Surrogate-model predictions

Formula & Method & Work per unit area to separate the interface into two free surfaces [J m⁻²] \\
\hline
AlAs(111)A [F-43m] deposited on Ba2PCl(0001) [R-3m] & ML-predicted r2SCAN+rVV10 & 0.47 \\
FePt(001) [P4/mmm] deposited on Os(0001) [P6_3/mmc] & ML-predicted r2SCAN+rVV10 & 5.48 \\